ML estimates for known or invented materials (not simulated directly):

Compound  Symmetry  System  Functional  Remark  Result
C14H18ClNO3  P-1, No. 2  -  ML-r2SCAN+rVV10  -  predicted electronic band gap 3.2 eV
In0.3125Al0.6875P/AlAs0.9375Sb0.0625 heterojunction, strained to InP (110)  -  -  ML-HSE06 + SOC  this method failed a lab check  CBO (AlAs0.9375Sb0.0625 relative to In0.3125Al0.6875P) 0.3 eV
Sn (100)/MgSb2O6 (100) interface  -  -  ML-r2SCAN+rVV10 with HSE06 band edges  this method failed a lab check  Schottky barrier Φn -0.1 eV
Co4Pd3As  R3, No. 146  (3-1-21) surface  an ML model of the study of adsorption in HSE06+D4 (starting from r2SCAN's structures)  -  energy of adsorption of CO from the D4-corrected HSE06 hybrid functional -1.9 eV
Sr12In2Hg4O3  F-43m, No. 216  pair of Sr_In and In_Sr antisite defects, charge: 0  ML-DFT (r2SCAN)  -  ΔE for site exchange of a nearby atom pair 2.4 eV
TaNi9Al2  P4/mmm, No. 123  -  ML-DFT (r2SCAN)  -  shear modulus 108 GPa
Pu6Ti3V2CrO3  C2/m, No. 12  -  ML-DFT (r2SCAN)  -  compression modulus 91 GPa
amorphous Si49B38Al13 oxide  -  -  ML-r2SCAN+rVV10  a learned potential made the glass  density 2.1 g/cm³
Pa5Te4  P63/mmc, No. 194  (10-12) surface  ML-DFT (r2SCAN)  -  γ_surf 0.9 J m⁻²
TaH6C2O2Br3  P-1  -  ML-r2SCAN+rVV10  -  formation energy per atom -0.8 eV atom⁻¹
Cd(0001) on LaScO3(010) (orthorhombic perovskite structure)  -  -  ML-r2SCAN+rVV10 with HSE06 band edges  -  Schottky barrier Φn 2.6 eV
LaPd5  P6/mmm, No. 191  -  ML-DFT (r2SCAN)  -  average linear thermal expansion coefficient at 300 K 12 ppm/°C